Properties predicted by machine learning for real and hypothetical materials (not calculations)

ML-r2SCAN meta-GGA run on Ti3Rh2Si3 (Cmcm) finished: elastic constant (C66) = 107 GPa
ML-r²SCAN+U run on W(PO4)F (C2/c) finished: elastic constant (C66) = 23 GPa
ML-r2SCAN meta-GGA run on Li3Ba3Ni4N4 (Immm) finished: elastic constant (C66) = 26 GPa
ML-r²SCAN+U run on Bi2CaMnO6 (C2/m) finished: elastic constant (C66) = 21 GPa
ML-r2SCAN meta-GGA run on Ca2Mg3Al4Si2 (Cmmm) finished: elastic constant (C66) = 39 GPa
ML-r²SCAN+U run on ZnAs2IrO6 (P2/m) finished: elastic constant (C66) = 25 GPa
ML-r2SCAN meta-GGA run on Sn3AgGe2 (Cmmm) finished: elastic constant (C66) = 17 GPa
ML-r2SCAN meta-GGA run on SrPd3Ge (Imma) finished: elastic constant (C66) = 27 GPa
ML-r2SCAN meta-GGA run on Zr2P3Te (P4mm) finished: elastic constant (C66) = 88 GPa
ML-r²SCAN+rVV10 run on Ag2In2TeS3 (C2) finished: elastic constant (C66) = 19 GPa
ML-r²SCAN+rVV10 run on Dy2TeS2 (Immm) finished: elastic constant (C66) = 24 GPa
ML-r2SCAN meta-GGA run on Mn13Fe3 (Fdd2) finished: elastic constant (C66) = 77 GPa